ML-r²SCAN predicts that tetragonal Pd1 Rh3 Sc4 (P4/mmm) has a Fermi-surface rms average of v$_{F}$ of 5.61 ×10⁵ m/s.

ML-r²SCAN gives orthorhombic Ir1 Sr6 (Cmcm) a Fermi-surface rms average of v$_{F}$ of 3.40 ×10⁵ m/s.

ML-r²SCAN predicts that orthorhombic B7 Fe4 V3 (Cmcm) has a Fermi-surface rms average of v$_{F}$ of 2.17 ×10⁵ m/s.

ML-r²SCAN gives orthorhombic Ga4 Hf1 Li5 Ni6 Sc5 (Cmmm) a Fermi-surface rms average of v$_{F}$ of 3.35 ×10⁵ m/s.

ML-r²SCAN gives orthorhombic B4 Nb3 Sn3 (Amm2) a Fermi-surface rms average of v$_{F}$ of 5.36 ×10⁵ m/s.

ML-r²SCAN predicts that Hf2Zr4In3N3 (C2/c) has a Fermi-surface rms average of v$_{F}$ of 4.47 ×10⁵ m/s.

ML-r²SCAN predicts that monoclinic Ni1 Pd3 Sn1 (C2/c) has a Fermi-surface rms average of v$_{F}$ of 4.55 ×10⁵ m/s.

ML-r²SCAN predicts that Zr3AgCu8 (R3m) has a Fermi-surface rms average of v$_{F}$ of 2.63 ×10⁵ m/s.